Predictions of a model fitted to DFT for possibly hypothetical materials:

Pr₅Si₃N₉(110) surface [Cmce], from the bulk band edges
functional: ML-HSE
remark: 4f levels left out
ionization potential: 3.63 eV

K₃Sb [Fm-3m]
functional: ML-HSE
electronic permittivity: 5.94